Q: What does ML-r²SCAN with HSE06 band edges give for a substitutional niobium impurity at the titanium site in TiAs2O7 (No. 15) (remark: further charges may be stable)?
A: The (+1/0) thermodynamic transition level below the conduction band edge is 0.8 eV.

Task: estimate the ML-r²SCAN with HSE06 band edges result for an interstitial hydrogen atom in LiCuCO3 (No. 14) (remark: further charges may be stable).
Answer: (+1/0) thermodynamic transition level below the conduction band edge 3.0 eV

Task: estimate the ML-r²SCAN with HSE06 band edges result for a substitutional arsenic impurity at the boron site in Mg8B5N10I (No. 74) (remark: further charges may be stable).
Answer: (+1/0) thermodynamic transition level below the conduction band edge 2.3 eV

Q: What does ML-HSE06 hybrid DFT give for a substitutional fluorine impurity at the oxygen site in KS2O3 (No. 9) (remark: further charges may be stable)?
A: The (+1/0) thermodynamic transition level below the conduction band edge is 3.1 eV.